| compound | space group | system | method | remark | result |
|---|---|---|---|---|---|
| amorphous Se34Ge31Te25Sb10 | - | - | an ML model of a learned potential | - | density 4.96 g/cm³ |
| RhSbP | P21/c, #14 | carbon dopant on a phosphorus site (C_P), growth conditions giving the lowest defect formation energy | ML-r2SCAN with HSE06 band edges | further charges may be stable | formation energy with Fermi level in mid gap 3.20 eV |
| Fm-3m BaS(100) on F-43m TiCoSb(110) | - | - | ML-r2SCAN+rVV10 | this method failed a lab check | work of separation 0.93 J/m² |
| DyNi2Si2 | I4/mmm, #139 | - | ML-r2SCAN | - | resistivity at 300 K 15.6 μΩ cm |
| Sr5Zr6In4Co3N16 | P-1, #2 | (001) slab | an ML model of the study of adsorption in HSE06 (starting from r2SCAN+rVV10's structures) | - | adsorption energy of S by HSE06 -1.01 eV |
| PtAl2 | Fm-3m | (110) surface | ML-r2SCAN | - | work function 4.55 eV |
| La6Al4Ni2O13 | Fm-3m | - | ML-r2SCAN | - | estimated band gap 0.00 eV |
| Zn5OS4 | I-4m2, #119 | sulfur-on-oxygen antisite (S_O) | ML-HSE06 | further charges may be stable | transition level above valence band (+1/0) 0.01 eV |
| Nd2Y3Al3Fe8O24 | P2/c, #13 | - | ML-r2SCAN+U and HSE06 | - | static dielectric constant 22.2 |
| TaNi3(001)/RbDyS2(0001) | - | - | ML-r2SCAN+rVV10 | this method failed a lab check | work of separation 0.40 J/m² |
| MgHgO2 | P-4m2, #115 | - | ML-r2SCAN | - | electronic permittivity by r2SCAN 5.23 |
| ScMgPdSn | F-43m, #216 | - | ML-r2SCAN | - | plasma frequency 5.11 eV |
| Sr2PbC6N6 | P21/c, #14 | - | ML-HSE06 | - | estimated band gap 5.11 eV |
| KBiGeTe3 | P3m1, #156 | neutral tellurium vacancy (V_Te), tellurium-rich environment | ML-r2SCAN+rVV10 | - | formation energy 1.97 eV |
| Cu(ClO4)2·8H2O | P21/c, #14 | - | an ML model of a calculation of effective masses (r2SCAN on HSE06's structure, without spin-orbit coupling) | - | mean hole mass 28.8 mₑ |
| Cs2Al2TiTeO9 | P21/m | - | ML-HSE06 | - | static dielectric constant 9.6 |